A fitted model's guesses for possibly hypothetical materials.

nickel aluminum germanide NiAl8Ge (space group P4/mbm), (1 0 1)-oriented surface
functional: ML-r²SCAN
surface energy σ: 0.94 J/m2

barium palladium arsenide Ba2Pd4As3 (space group I-4m2), (1 1 4)-oriented surface
functional: ML-r²SCAN
surface energy σ: 0.78 J/m2

MoRh3 intermetallic (space group P63/mmc), (11-22)-oriented surface
functional: ML-r²SCAN
surface energy σ: 2.76 J/m2

zirconium selenide Zr2Se3 (space group R-3m), (10-14)-oriented surface
functional: ML-r²SCAN+rVV10
surface energy σ: 0.52 J/m2

HoInO3 (space group Pnma), (010) surface
functional: ML-r²SCAN
surface energy σ: 1.45 J/m2

cerium hafnium zirconium nitride Ce3Hf2ZrN8 (space group Cmcm), (0 1 1)-oriented surface
functional: ML-r²SCAN+rVV10
surface energy σ: 1.81 J/m2

ZnAlSiO5H (space group Pnma), (0 0 1)-oriented surface
functional: ML-r²SCAN
surface energy σ: 1.11 J/m2

AgAl5 intermetallic (space group P-1), (0 0 1)-oriented surface
functional: ML-r²SCAN
surface energy σ: 0.84 J/m2